# Neural-network predictions for materials that may not exist

orthorhombic In4CaSr2Ge2 [Pca21, #29] by ML-r²SCAN -> imaginary part of the dielectric constant due to interband transitions at 0.75 eV 27.3
hexagonal Mo4GaN2K [P-6m2, #187] by ML-r²SCAN -> imaginary part of the dielectric constant due to interband transitions at 0.75 eV 35.6
tetragonal Mo2WTa2Ti4 [I-42m, #121] by ML-r²SCAN -> imaginary part of the dielectric constant due to interband transitions at 0.75 eV 69
monoclinic Ir4Rh3Cr2 [C2/m, #12] by ML-r²SCAN -> imaginary part of the dielectric constant due to interband transitions at 0.75 eV 111